Surrogate-model predictions

{"formula": "4H-SiC", "sg": "P63mc", "case": "F_C-O_C pair", "xc": "ML-estimated HSE06", "remark": "shallow levels aren't counted", "+1/0 thermodynamic level (from VBM) [eV]": 2.64}
{"formula": "beta-Si3N4", "case": "In_Si-Sn_Si complex", "xc": "ML-predicted HSE06", "remark": "shallow levels aren't counted", "E(+1/0) − E_VBM [eV]": 0.04}